Estimated by a model fitted to DFT

According to ML-DFT (r2SCAN), Fe migration by the interstitial mechanism in HfO2 [Pca21] (polar orthorhombic, charge +3) has a migration barrier of 2.86 eV.

At the estimated DFT (r2SCAN) level, S migration by the vacancy mechanism in SiC [F-43m] (3C, on Si's site, paired with a vacancy of Si, charge -1) shows a migration barrier of 4.22 eV.

According to ML-DFT (r2SCAN), diffusion of the B$_{Zr}$-V$_{Zr}$ complex in ZrO$_2$ (zirconia) [P2$_1$/c, no. 14] (monoclinic, q = -5) has a migration barrier of 2.37 eV.

According to ML-predicted hybrid DFT (HSE06), Hf migration by the interstitial mechanism in ZnSe [F-43m] (zinc-blende, charge +2) has a migration barrier of 1.45 eV.